| formula | space group | case | method | remark | result |
|---|---|---|---|---|---|
| Ag$_3$Cr(FeH$_3$)$_6$(CFe)$_6$·2H$_2$O | #2 | - | ML-r2SCAN+rVV10 | - | G 24 GPa |
| Ag$_2$Pd$_6$S | #225 | - | ML-HSE06 | - | ΔH$_f$ -0.2 eV per atom |
| Ru$_3$OsHf$_4$ | #139 | - | ML-r²SCAN | - | ħω_p 4.0 eV |
| Cu3Au(111) on InTaO4(010) (wolframite structure) | - | - | ML-r2SCAN+rVV10 | this method failed a lab check | work of interfacial separation per unit area 1.2 J/m² |
| amorphous Cr42P30Y16Al12 oxide | - | - | ML-r2SCAN with HSE06's shift | a learned potential made the glass; this method failed a lab check | predicted Tauc band gap 4.0 eV |
| RuNbLiGe | #216 | - | ML-HSE06 | - | predicted energy gap 1.0 eV |
| V$_2$Ti | #194 | - | ML-r²SCAN | - | G 24 GPa |
| SrZrN2 | P63/mmc | at 300 K | ML-r²SCAN | - | isotopically pure lattice thermal conductivity 7 W m-1 K-1 |
| CaGe$_7$Al$_5$ | #44 | - | ML-r²SCAN | - | ħω_p 3.4 eV |
| TiCr$_2$–BeTe(110) interface | - | - | ML-r2SCAN with HSE06 band edges | this method failed a lab check | Schottky barrier height for electrons 1.3 eV |
| Ag$_3$Cd$_3$Zn$_2$Al$_3$Te$_{11}$ | #8 | - | ML-r2SCAN+rVV10 | without LO-TO splitting | top zone-centre optical mode 332 cm⁻¹ |
| Pb$_{0.47}$Ba$_{0.36}$La$_{0.17}$O$_{1.085}$ glass | - | - | ML-r²SCAN | a learned potential made the glass | ε$_s$ 16 |
| SiBO$_x$N$_y$ glass (Si:B = 83:17, O:N = 5:95) | - | - | ML-r2SCAN+rVV10 | a learned potential made the glass | ρ 2.9 g/cc |
| hexagonal MoN(11-20) with a hexagonal TiB$_2$(0001) overlayer | - | - | ML-r2SCAN+rVV10 | this method failed a lab check | interface separation energy 5.4 J/m² |
| CuAlO$_3$H$_2$ | #4 | - | ML-r²SCAN | - | K$_0$ 108 GPa |
| CuGa$_2$–H-terminated diamond(111) interface | - | - | ML-r²SCAN | - | interface energy E$_{int}$ -0.3 J/m² |
| ML MoSi$_2$N$_4$/TiSe$_2$ | - | - | ML-r2SCAN+rVV10 with HSE06 band edges | this method failed a lab check | Schottky barrier height for electrons 1.8 eV |
| Ge$_{13}$H$_{17}$IN$_4$O | #2 | - | ML-r2SCAN+rVV10 | - | electron band mass 1.4 m_0 |
| URa$_2$O$_5$ | #160 | - | ML-r²SCAN | - | direction-averaged phonon thermal conductivity of the isotopically pure crystal at 300 K from the Boltzmann transport equation with r2SCAN 2.4 W m-1 K-1 |
| La$_{0.6}$Y$_{0.4}$O$_{1.5}$ deposited on AlGaAs$_2$ | - | - | ML-r2SCAN with hybrid band edges | a learned potential made the glass; this method failed a lab check | ΔE$_c$ (insulator minus the semiconductor) 1.2 eV |
| Na2MgSi5O12 | P2/c | F on O's site, in the growth that favours it most | ML-r2SCAN with HSE06 band edges | further charges may be stable | midgap formation energy 0.4 eV |
| Sc$_3$N$_2$Se | #71 | V$_{\mathrm{Se}}^{0}$ center, Se-rich regime | ML-r²SCAN | - | formation energy E$_f$ 3.8 eV |
| VH$_5$C$_2$NO (110) surface | #88 | - | ML-r2SCAN+rVV10 | - | ionisation energy 4.2 eV |
| Cr$_2$LiNaO$_7$ | #63 | - | ML-r2SCAN+rVV10 | - | electron band mass 5 m_0 |